ML-r2SCAN with HSE06 band edges gives PdBi2 in contact with β-Ga2O3(100) (remark: this method failed a lab check) a Schottky barrier to the conduction band of 0.4 eV.

ML-r2SCAN with HSE06 band edges predicts that LaPd5 in contact with Ga2AsP(110) (remark: this method failed a lab check) has a Schottky barrier to the conduction band of 1.2 eV.

ML-r2SCAN with HSE06 band edges gives RuGa in contact with 4H-SiC(000-1) (remark: this method failed a lab check) a Schottky barrier to the conduction band of 1.8 eV.

ML-r2SCAN with HSE06 band edges predicts that VRh in contact with InP(001) (remark: this method failed a lab check) has a Schottky barrier to the conduction band of 0.4 eV.

ML-r2SCAN with HSE06 band edges predicts that VPd2 in contact with O-terminated diamond(111) (remark: this method failed a lab check) has a Schottky barrier to the conduction band of 3.4 eV.

ML-r2SCAN with HSE06 band edges predicts that Ti2N on AlGaAs2(001) (remark: this method failed a lab check) has a Schottky barrier to the conduction band of 0.9 eV.

ML-r2SCAN with HSE06 band edges predicts that TiAl3 on diamond(111) (remark: this method failed a lab check) has a Schottky barrier to the conduction band of 4.2 eV.

ML-r2SCAN with HSE06 band edges gives TiNi on InGaP2(110) (remark: this method failed a lab check) a Schottky barrier to the conduction band of 0.7 eV.

ML-r2SCAN with HSE06 band edges gives MoRh3 on H-terminated diamond(110) (remark: this method failed a lab check) a Schottky barrier to the conduction band of 4.8 eV.

ML-r2SCAN with HSE06 band edges predicts that TiAl3 in contact with 4H-SiC(0001) (remark: this method failed a lab check) has a Schottky barrier to the conduction band of 1.2 eV.

ML-r2SCAN with HSE06 band edges predicts that ScPt3 in contact with AlN(10-10) (remark: this method failed a lab check) has a Schottky barrier to the conduction band of 2.9 eV.

ML-r2SCAN with HSE06 band edges predicts that Hf5Ge3 on H-terminated diamond(111) (remark: this method failed a lab check) has a Schottky barrier to the conduction band of 4.8 eV.

ML-r2SCAN with HSE06 band edges predicts that HfRh3 in contact with AlGaN2(10-10) (remark: this method failed a lab check) has a Schottky barrier to the conduction band of 2.0 eV.

ML-r2SCAN with HSE06 band edges predicts that Ru2B3 in contact with InP(110) (remark: this method failed a lab check) has a Schottky barrier to the conduction band of 0.2 eV.

ML-r2SCAN with HSE06 band edges gives Rh2Si in contact with AlN(0001) (remark: this method failed a lab check) a Schottky barrier to the conduction band of 2.7 eV.

ML-r2SCAN with HSE06 band edges predicts that TaPt3 in contact with c-BN(110) (remark: this method failed a lab check) has a Schottky barrier to the conduction band of 3.1 eV.

ML-r2SCAN with HSE06 band edges predicts that ZrOs2 on Ge(111) (remark: this method failed a lab check) has a Schottky barrier to the conduction band of 0.5 eV.

ML-r2SCAN with HSE06 band edges gives ScRe2 in contact with InGaAs2(001) (remark: this method failed a lab check) a Schottky barrier to the conduction band of -0.2 eV.

ML-r2SCAN with HSE06 band edges predicts that ScPd in contact with O-terminated diamond(111) (remark: this method failed a lab check) has a Schottky barrier to the conduction band of 4.0 eV.

ML-r2SCAN with HSE06 band edges predicts that TaS2 in contact with GaN(10-10) (remark: this method failed a lab check) has a Schottky barrier to the conduction band of 1.0 eV.

ML-r2SCAN with HSE06 band edges gives TiNi2Ga on Si(110) (remark: this method failed a lab check) a Schottky barrier to the conduction band of 0.4 eV.

ML-r2SCAN with HSE06 band edges predicts that Ti3Pt in contact with ZnO(000-1) (remark: this method failed a lab check) has a Schottky barrier to the conduction band of 0.0 eV.

ML-r2SCAN with HSE06 band edges gives Mg2Er in contact with Ga2AsSb(001) (remark: this method failed a lab check; 4f levels left out) a Schottky barrier to the conduction band of -0.2 eV.

ML-r2SCAN with HSE06 band edges gives Ta2Ni in contact with O-terminated diamond(001) (remark: this method failed a lab check) a Schottky barrier to the conduction band of 3.0 eV.